Properties predicted by machine learning for materials that may not exist (not calculations):

We ran ML-r²SCAN+U and HSE06 on orthorhombic O₃RbU in Pnma, no. 62 and found that its below-gap reflectance is 0.111. When orthorhombic S₃Tm₂ in Cmc2₁, no. 36 is calculated with ML-r²SCAN and r²SCAN+rVV10, the below-gap reflectance is 0.192. When triclinic AgBi₆O₁₈P₂RbSn in P1̄, no. 2 is calculated with ML-DFT-HSE06, the below-gap reflectance is 0.122. When orthorhombic MgO₃Se in Pnma, no. 62 is calculated with ML-r²SCAN+U and HSE06, the below-gap reflectance is 0.088. We ran ML-DFT-HSE06 on triclinic BaCo₄O₇Sn in P1, no. 1 and found that its below-gap reflectance is 0.119. When monoclinic Bi₂O₁₆Te₂W₃ in C2/c, no. 15 is calculated with ML-DFT-HSE06, the below-gap reflectance is 0.141. When monoclinic Ag₃F₇Ge in Cm, no. 8 is calculated with ML-DFT-r2SCAN, the below-gap reflectance is 0.069. We ran ML-DFT-r2SCAN on Li2(OH)F in P21/m and found that its below-gap reflectance is 0.0332. We ran ML-DFT-HSE06 on orthorhombic AuBaS₃Sc in Cmcm, no. 63 and found that its below-gap reflectance is 0.198. We ran ML-DFT-HSE06 on tetragonal AgH₁₃C₁₂N₈O₃ in I4mm, no. 107 and found that its below-gap reflectance is 0.0576. When monoclinic Ga₂GeO₆Sr in C2/c, no. 15 is calculated with ML-DFT-r2SCAN, the below-gap reflectance is 0.077. When orthorhombic ClEuGeO₃ in Aea2, no. 41 is calculated with ML-DFT-HSE06, the below-gap reflectance is 0.092. We ran ML-r²SCAN+U and HSE06 on CoPbCr2O6 in R3 and found that its below-gap reflectance is 0.179. We ran ML-r²SCAN and r²SCAN+rVV10 on ZrNCl in R-3m and found that its below-gap reflectance is 0.152. We ran ML-DFT-r2SCAN on cubic CrLaO₃ and found that its below-gap reflectance is 0.173. When Ba3V2O7 in I4/mmm is calculated with ML-PBEsol+U, the below-gap reflectance is 0.176.